Compound & Space group & Method & Result \\
\hline
tetragonal AlO(NO3) & #82 & ML-r2SCANh & optical dielectric constant 2.01 \\
orthorhombic Ba4InReO8 & #65 & ML-r2SCAN & optical dielectric constant 4.62 \\
orthorhombic NiGe2O6 & #58 & ML-r2SCAN & optical dielectric constant 7.47 \\
Y2P2O7 & Fd-3m & ML-HSE06 & optical dielectric constant 3.65 \\
hexagonal NaSm3GeS7 & #173 & ML-HSE06 & optical dielectric constant 6.18 \\
Ag2SO3 & P21/c & ML-r2SCAN & optical dielectric constant 4.31 \\
rhombohedral W5Se4S6 & #160 & ML-r2SCAN & electronic dielectric permittivity εel (r2SCAN meta-GGA) 11.1 \\
monoclinic K2Ca3I8 & #12 & ML-r2SCAN & electronic dielectric permittivity εel (r2SCAN meta-GGA) 2.99 \\
InGa3O6 & Pbca & ML-HSE06 & optical dielectric constant 3.75 \\
trigonal CsYHf2O6 & #162 & ML-r2SCAN0 & optical dielectric constant 2.89 \\
monoclinic Cs2PuO2Br4 & #14 & ML-HSE06 & optical dielectric constant 2.99 \\
monoclinic NaSrAlS3 & #9 & ML-r2SCAN & optical dielectric constant 3.95 \\
trigonal Ru2V4O9 & #165 & ML-HSE06, on the structure from r2SCAN+U & optical dielectric constant 10.5 \\
orthorhombic NaSiNbO5 & #33 & ML-r2SCAN & electronic dielectric permittivity εel (r2SCAN meta-GGA) 3.51 \\
cubic Ba2HgTeO6 & #225 & ML-HSE06 & optical dielectric constant 4.44 \\
KBe2Cl5 & P31m & ML-r2SCAN & electronic dielectric permittivity εel (r2SCAN meta-GGA) 2.51 \\
monoclinic Sr2Gd2O5 & #12 & ML-r2SCAN & optical dielectric constant 3.81 \\
orthorhombic GaAu2SiTe4 & #23 & ML-HSE06 & optical dielectric constant 9.0 \\
monoclinic La3TiO5(OH)3 & #11 & ML-HSE06 & optical dielectric constant 3.50 \\
monoclinic ThZr2Ti7Se7O13 & #6 & ML-r2SCAN & optical dielectric constant 8.3 \\
monoclinic Sn2(SeO4)F2 & #15 & ML-r2SCAN & optical dielectric constant 3.66 \\
tetragonal Cs3Ag3As2 & #88 & ML-HSE06 & optical dielectric constant 6.51 \\
FeCuO2 & P21/m & ML-HSE06 & optical dielectric constant 6.15 \\
cubic ThHf7O16 & #225 & ML-r2SCAN & electronic dielectric permittivity εel (r2SCAN meta-GGA) 4.79 \\
TeP5IrRu & Amm2 & ML-r2SCAN & optical dielectric constant 17.0 \\
monoclinic ZnIn4Al2GeP8 & #3 & ML-r2SCAN & electronic dielectric permittivity εel (r2SCAN meta-GGA) 9.3 \\
Cs2ZnTe2 & Ibam & ML-r2SCAN+rVV10 and HSE06 & optical dielectric constant 4.45 \\
NaLuF4 & Pbcn & ML-r2SCAN and r2SCAN+rVV10 & optical dielectric constant 2.16 \\
monoclinic Ba2CuCr3O8 & #8 & ML-HSE06 & optical dielectric constant 5.08 \\
trigonal TmCu3I3Cl3 & #162 & ML-r2SCAN and r2SCAN+rVV10 & optical dielectric constant 4.26 \\
Sr2SnTe3 & Immm & ML-HSE06 & optical dielectric constant 9.3 \\
rhombohedral Cd2SnSb4O10 & #146 & ML-HSE06 & optical dielectric constant 4.18 \\